Surrogate-model predictions

ML-HSE gives Y_Hf–P_O in HfO2 in Pca21, orthorhombic a pair binding energy ((P_O-Y_Hf)^{2+} formed from P_O^{3+} + Y_Hf^{-}, > 0 is attractive) of 0.73 eV. ML-estimated HSE predicts that Sn_Si–Se_O in alpha-quartz SiO2 has a pair binding energy ((Se_O-Sn_Si)^{3+} formed from Se_O^{2+} + Sn_Si^{0} + h⁺, > 0 is attractive) of 2.22 eV. ML-estimated HSE predicts that Ga_P–Be_In in zincblende InP has a pair binding energy ((Be_In-Ga_P)^{3+} formed from Be_In^{-} + Ga_P^{4+}, > 0 is attractive) of 1.99 eV. ML-HSE gives Ga_N–B_Si in beta-Si3N4 in P63/m, hexagonal a pair binding energy ((B_Si-Ga_N)^{3-} formed from B_Si^{-} + Ga_N^{2-}, > 0 is attractive) of -0.59 eV. surrogate HSE predicts that Co on C's site next to Ge on C's site in C in Fd-3m has a pair binding energy ((Co_C-Ge_C)^{2+} formed from Co_C^{2+} + Ge_C^{0}, > 0 is attractive) of -0.13 eV. estimated HSE gives Ni_i–Y_Al in θ-Al2O3 in C2/m, monoclinic a pair binding energy ((Y_Al-Ni_i)^{3+} formed from Y_Al^{0} + Ni_i^{3+}, > 0 is attractive) of 0.22 eV. surrogate HSE predicts that N_Si–Li_Si in diamond cubic Si in Fd-3m, cubic has a pair binding energy (neutral pair from neutral constituents, > 0 is attractive) of 2.39 eV. ML-estimated HSE predicts that Zr_Ga–Ag_Ga in cubic GaSb has a pair binding energy (Fermi energy at the conduction band edge, > 0 is attractive) of 0.45 eV. ML-estimated HSE gives Cl_i–La_W in tungstenite (WS2) in P63/mmc, hexagonal a pair binding energy ((La_W-Cl_i)^{0} formed from La_W^{-} + Cl_i^{+}, > 0 is attractive) of 1.16 eV. ML-predicted HSE predicts that Ta_Ge–Ba_Ge in argutite (GeO2) has a pair binding energy (neutral pair from neutral constituents, > 0 is attractive) of 3.26 eV. ML-estimated HSE predicts that Zn_Ga–F_As in zincblende GaAs in F-43m, cubic has a pair binding energy ((F_As-Zn_Ga)^{+} formed from F_As^{2+} + Zn_Ga^{-}, > 0 is attractive) of 1.11 eV. ML-estimated HSE gives B on Sn's site next to Si on Sn's site in rutile SnO2 in P42/mnm a pair binding energy (neutral pair from neutral constituents, > 0 is attractive) of 0.7 eV. ML-predicted HSE gives O_i–Sn_C in 4H-SiC in P63mc, hexagonal a pair binding energy ((Sn_C-O_i)^{+} formed from Sn_C^{+} + O_i^{0}, > 0 is attractive) of 0.78 eV. ML-HSE gives Ti_Zr–Ag_Hf in HfZrO4 in Pc, monoclinic (atomically ordered alloy) a pair binding energy ((Ag_Hf-Ti_Zr)^{2-} formed from Ag_Hf^{2-} + Ti_Zr^{0}, > 0 is attractive) of 0.32 eV. estimated HSE gives N_i–Re_Al in w-AlN a pair binding energy (Fermi energy at mid-gap, > 0 is attractive) of 2.27 eV. ML-HSE predicts that La on B's site next to interstitial Mn in h-BN in P63/mmc has a pair binding energy ((La_B-Mn_i)^{+} formed from La_B^{0} + Mn_i^{+}, > 0 is attractive) of 1.35 eV.